Estimates for ideal, clean interfaces

| compound | theory | remark | work of separation [J/m²] |
|---|---|---|---|
| VIr3(100) deposited on Sr3Ti2O7(001) | estimated r²SCAN+rVV10 | this method failed a lab check: work of separation | 2.21 |
| monoclinic Ga2O3(100) deposited on FeSe2(001) | estimated r²SCAN+rVV10 | - | 0.49 |
| I4/mmm K2UO4(001) on Fd-3m Si(100) | estimated r²SCAN+rVV10 | - | 0.33 |
| LaNi2(111) deposited on B6P(0001) | estimated r²SCAN+rVV10 | this method failed a lab check: work of separation | 3.08 |
| Tc(10-10) deposited on Co2MnSi(111) | estimated r²SCAN+rVV10 | - | 4.75 |
| RuAl(110) deposited on Fe3C(110) | estimated r²SCAN+rVV10 | - | 3.91 |
| ZrTe3(001) deposited on V2AlC(0001) | estimated r²SCAN+rVV10 | - | 2.14 |
| Ti2GaC(10-10) deposited on Bi(01-12) | estimated r²SCAN+rVV10 | - | 1.41 |
| P6/mmm YGa2(11-20) on P63/mmc Tl(10-11) | estimated r²SCAN+rVV10 | - | 1.33 |
| VNi3(112) deposited on InI(001) | estimated r²SCAN+rVV10 | this method failed a lab check: work of separation | 1.37 |
| tetragonal YSi2(001) deposited on Zn2SnO4(001) [spinel (100)] | estimated r²SCAN+rVV10 | this method failed a lab check: work of separation | 1.84 |
| Fm-3m Ni(110) on F-43m BN(110) | estimated r²SCAN+rVV10 | this method failed a lab check: work of separation | 2.55 |
| P4/mmm NbRu(101) on Cmce BaSiN2(010) | estimated r²SCAN+rVV10 | this method failed a lab check: work of separation | 1.47 |
| Tl(0001) on LaAlO3(10−10) (rhombohedral perovskite structure) | estimated r²SCAN+rVV10 | this method failed a lab check: a work of adhesion's change between two substrates | 0.52 |
| CuZn(110) on KTaO3(110) (cubic perovskite structure) | estimated r²SCAN+rVV10 | this method failed a lab check: a work of adhesion's change between two substrates | 0.71 |
| In(001) deposited on ZrPtGe(101) | estimated r²SCAN+rVV10 | - | 2.1 |
| TaON(100) deposited on InTaO4(010) | estimated r²SCAN+rVV10 | - | 1.68 |
| tetragonal YSi2(001) deposited on TiAl3(001) | estimated r²SCAN+rVV10 | - | 3.93 |
| Au(111) deposited on ZrB12(110) | estimated r²SCAN+rVV10 | - | 2.73 |
| I4/mmm SrGa4(112) on I4/mmm BaO2(001) | estimated r²SCAN+rVV10 | this method failed a lab check: work of separation | 1.18 |
| Pnma Nb2C(201) on Pmc21 AlGaN2(010) [wurtzite (10-10)] | estimated r²SCAN+rVV10 | this method failed a lab check: work of separation | 2.95 |
| Fe3Al2Si4(001) deposited on Ti2AlC(0001) | estimated r²SCAN+rVV10 | - | 4.34 |
| CuZn(110)/BiOCl(001) (matlockite structure) | estimated r²SCAN+rVV10 | this method failed a lab check: a work of adhesion's change between two substrates | 0.3 |
| VTc(110) deposited on TiO(20-1) | estimated r²SCAN+rVV10 | - | 3.54 |
| Fd-3m LaRu2(100) on I-42d ZnGeAs2(100) | estimated r²SCAN+rVV10 | this method failed a lab check: work of separation | 3.22 |
| Pm-3n Mo3Ga(100) on P42/mnm MnF2(100) | estimated r²SCAN+rVV10 | this method failed a lab check: work of separation | 1.52 |
| TaSi2(0001) deposited on Rb2Se(111) | estimated r²SCAN+rVV10 | this method failed a lab check: work of separation | 0.47 |
| Pt3Sn(111) on WO2(100) (tugarinovite structure) | estimated r²SCAN+rVV10 | this method has passed no lab check, and failed one on pairs that react | 1.9 |
| Bi(0001) deposited on Pt2Si(101) | estimated r²SCAN+rVV10 | - | 1.19 |
| Ni2Ge(100) deposited on orthorhombic CsPbBr3(010) | estimated r²SCAN+rVV10 | this method failed a lab check: work of separation | 0.91 |
| NbIr(101) deposited on HfSi2(010) | estimated r²SCAN+rVV10 | - | 4.25 |
| Fm-3m Al(111) on P212121 ZnO2H2(001) | estimated r²SCAN+rVV10 | this method failed a lab check: work of separation | 1.27 |